Estimates for ideal, clean interfaces

Ce(001) on Al-ended AlB2(0001) (aluminium diboride structure) | surrogate r²SCAN+rVV10 (remark: this method has passed no lab check, and failed one on pairs that react) | work of separation: 2.29 J/m²
ScPd3(100) [Pm-3m]/Fe4N(111) [Pm-3m] interface | surrogate r²SCAN+rVV10 | work of separation: 3.64 J/m²
SnO2(100) [P4_2/mnm]/Cs2PtC2(11-20) [P-3m1] interface | surrogate r²SCAN+rVV10 | work of separation: 0.91 J/m²
CuSe2(010) [Pnnm]/WP2(021) [Cmc2_1] interface | surrogate r²SCAN+rVV10 | work of separation: 0.53 J/m²